Estimated by a model fitted to DFT

formula	system	functional	remark	(+2/0) thermodynamic transition level above the valence band edge [eV]
GaAs (gallium arsenide)	Se–Sn complex (SeAs–SnGa)	estimated hybrid DFT (HSE06)	shallow levels aren't counted	1.03